| formula | symmetry | method | result |
|---|---|---|---|
| BAsO4 | P6422 | ML-r²SCAN+U | electron mass (in the ab plane) 0.65 m_e |
| In0.5625Ga0.4375As/InP0.8125Sb0.1875 interface, coherently strained to (001)-oriented In0.625Al0.375As | - | ML-HSE06 with spin–orbit coupling | predicted first layer's gap 0.541 eV |